# Learned estimates of DFT results for known or invented materials (not first-principles results)

When C16H16CrN2O4 in P-1 is calculated with ML-hybrid DFT (HSE06), the predicted band gap is 3.5 eV.
When Ca2MgNi5Ge2Rh2 in P21/m is calculated with ML-DFT (r2SCAN) (remark: without LO-TO splitting), the highest-frequency Γ mode without LO–TO splitting is 328 cm-1.
When YLaTe2 in P3_2 is calculated with ML-DFT (r2SCAN), the heat of formation is -1.7 eV/atom.
We ran ML-DFT (r2SCAN) on KRbAl6Ge2Sb4 in Pmn21 and found that its isotropic average of the lattice thermal conductivity tensor at 300 K without isotopic disorder (phonon Boltzmann equation, r2SCAN meta-GGA) is 2.0 W/m-K.